Task: estimate the ML-DFT-r2SCAN result for Na3Bi3TeSeO12 (#6).
Answer: cell volume per atom 14.1 Å³ per atom

Task: estimate the ML-DFT-r2SCAN result for La4Fe3Ga (#123).
Answer: R(450 nm) 57.2 %

Q: What does ML-DFT-r2SCAN give for Rb3Li3Sc2F12 (Ia-3d) (at 300 K)?
A: The coherence contribution to lattice thermal conductivity in percent is 37.0.

Task: estimate the ML-DFT-r2SCAN result for La2Al2Ge2C (#12).
Answer: hyperbolic window width 0.000 eV